Estimates, from a fitted model

Columns: ML-estimated band-gap energy [electronvolts]; ML-estimated thermal conductivity [W/mK]; ML-estimated bulk modulus [GPa]; ML-estimated atomic volume Ω [Å³ per atom]; ML-estimated melting point [K]
PbFe0.56Nb0.44O3 is 2.12 1.9 120 13.06 1400
Bi₃SbSn₂S₈ is 0.96 0.75 37.5 24.8 980
LiEuO2 [R-3m] is 3.45 4.8 105 12.62 1900
Rb₅Li₆Al₁₁S₂₂ is 4.61 2.1 33.5 23.0 1300
Ag₃SbSe₃ [R3c, No. 161] is 1.63 0.27 26.5 24.0 740
C₀.₃N₀.₇ is 3.89 9 12.0 12.53 380
Ru₂.₉₃Fe₀.₀₇O₄ is 0.52 9 256 10.46 1500
YRb₃P₂O₈ is 7.31 1.5 52 16.02 1600
BaZnGeS4 [Ama2] is 3.53 1.4 37.1 25.3 1400
MnS1.6Te0.4 is 1.60 2.1 47.6 21.0 1200
RuS₁.₆₅₇₅Se₀.₂₉₂₅ is 1.26 13 182 15.10 1800
Ce₁.₉₅Tm₀.₀₅S₃ is 1.40 1.3 74 24.4 2100
NaNd2TaO6 is 4.46 1.8 108 13.56 2200
Zn₀.₆Mn₀.₄Ga₂Se₄ is 2.42 2.1 47.2 24.3 1300
Cu₂.₁Zn₁.₀₄Sn₀.₄₈Si₀.₄₆₀₈Ti₀.₀₁₉₂Se₄ is 1.39 1.9 65 22.1 1200
GaNd₃S₆ is 2.51 1.4 74 22.8 1600